# Properties predicted by machine learning for real and hypothetical materials (not first-principles results)

[ML-r²SCAN] Nb3N2 in R-3c, neutral N monovacancy (V_N): change in net spin moment caused by a single vacancy = -0.002 μB
[ML-r²SCAN] Sc4PdSnO in Cmcm, neutral O vacancy: change in net spin moment caused by a single vacancy = 0.010 μB
[ML-r²SCAN] Cu6NbO8 in I422, neutral O monovacancy (V_O): change in net spin moment caused by a single vacancy = 0.008 μB
[ML-r2SCAN+rVV10] Ca11LaCd10As9Se9 in Cm, neutral Se vacancy: change in net spin moment caused by a single vacancy = 0.000 μB
[ML-r2SCAN+rVV10] AgSbTe in C2/m, neutral Te vacancy: change in net spin moment caused by a single vacancy = 0.000 μB
[ML-r²SCAN] Hf2MnFe in Fm-3m, neutral Mn monovacancy (V_Mn): change in net spin moment caused by a single vacancy = -2.315 μB
[ML-r²SCAN] SrAu4Te in F-43m, neutral Sr monovacancy (V_Sr): change in net spin moment caused by a single vacancy = -0.002 μB
[ML-r²SCAN] Ra5LuTiN5 in R-3m, neutral N vacancy: change in net spin moment caused by a single vacancy = 0.005 μB
[ML-r²SCAN] BaMgSe3 in Pnma, neutral Ba monovacancy (V_Ba): change in net spin moment caused by a single vacancy = 0.004 μB
[ML-r²SCAN] CdZn3P4O14 in P2_1, neutral O monovacancy (V_O): change in net spin moment caused by a single vacancy = 0.000 μB
[ML-r2SCAN+rVV10] YAgBi2 in P4/nmm, neutral Bi monovacancy (V_Bi): change in net spin moment caused by a single vacancy = 0.002 μB
[ML-r²SCAN] Sr3Ga4Al7 in C2/m, neutral Sr monovacancy (V_Sr): change in net spin moment caused by a single vacancy = 0.001 μB
[ML-r²SCAN] BaCu2S2 in P-3m1, neutral Cu monovacancy (V_Cu): change in net spin moment caused by a single vacancy = -0.003 μB
[ML-r²SCAN] Ni2Zn5 in P4/mbm, neutral Ni vacancy: change in net spin moment caused by a single vacancy = 0.000 μB
[ML-r²SCAN] Ba2CaUO6 in R-3, neutral O monovacancy (V_O): change in net spin moment caused by a single vacancy = 1.993 μB
[ML-r²SCAN] In3Nb4O12 in Im-3, neutral O monovacancy (V_O): change in net spin moment caused by a single vacancy = -0.003 μB
[ML-r²SCAN] LiTcNi2H5 in P4/mmm, neutral Ni monovacancy (V_Ni): change in net spin moment caused by a single vacancy = 0.012 μB
[ML-r²SCAN] RbBa7Mn8O24 in Pm-3m, neutral O monovacancy (V_O): change in net spin moment caused by a single vacancy = 0.460 μB
[ML-r²SCAN] HgCd3As2F2 in Pmma, neutral F monovacancy (V_F): change in net spin moment caused by a single vacancy = 0.010 μB
[ML-r²SCAN] BaMgS in I4/mmm, neutral S monovacancy (V_S): change in net spin moment caused by a single vacancy = 0.005 μB
[ML-r²SCAN] Sc2AgHg3 in Fmmm, neutral Hg vacancy: change in net spin moment caused by a single vacancy = 0.005 μB
[ML-r²SCAN] LiLuTi2O6 in C2/c, neutral O monovacancy (V_O): change in net spin moment caused by a single vacancy = 0.003 μB
[ML-r²SCAN] Sc4SiC3 in P63/mmc, neutral C vacancy: change in net spin moment caused by a single vacancy = 0.000 μB
[ML-r²SCAN] Rb4Zr5O12 in R-3, neutral O vacancy: change in net spin moment caused by a single vacancy = 0.007 μB